Estimated by a model fitted to DFT

A Si vacancy adjacent to a substitutional Hf impurity at the Si site in 4H-SiC was studied in ML-HSE06, where its Eb for (Hf(Si)–V(Si))^{×} from Hf(Si)^{×} + V(Si)^{×} (positive = bound) equals 0.19 eV.
A substitutional Nb impurity at the Ga site adjacent to a substitutional Ge impurity at the Ga site in GaN was studied in surrogate HSE06 (remark: shallow levels aren't counted), where its (3+/2+) triple donor level above the valence band equals 1.61 eV.
Within ML-predicted HSE06, a substitutional Se impurity at the S site adjacent to a substitutional La impurity at the Mo site in molybdenite (MoS2) in P63/mmc (remark: shallow levels aren't counted) is found to have an acceptor ionization energy (0/−) of 0.32 eV.
Within ML-predicted r²SCAN, As(i) migration in zircon-type HfSiO4 in I41/amd (charge state +5) is found to have a migration barrier of 1.47 eV.
A substitutional F impurity at the N site adjacent to a substitutional Be impurity at the B site in hexagonal BN was studied in estimated HSE06, where its Eb for neutral pair from neutral constituents (positive = bound) equals 4.96 eV.
Mn at an interstitial site adjacent to a substitutional Ti impurity at the In site in bixbyite In2O3 in Ia-3 was studied in surrogate HSE06, where its Eb for neutral pair from neutral constituents (positive = bound) equals 0.17 eV.
Within ML-predicted HSE06, Sr on Ga's site next to interstitial O in InGaZnO4 in P2/m (an ordered alloy) (remark: shallow levels aren't counted) is found to have a (2+/+) double donor level above the valence band of 0.21 eV.
A substitutional Sc impurity at the Al site adjacent to a substitutional Mn impurity at the Al site in AlN was studied in surrogate HSE06 (remark: shallow levels aren't counted), where its acceptor ionization energy (0/−) equals 2.34 eV.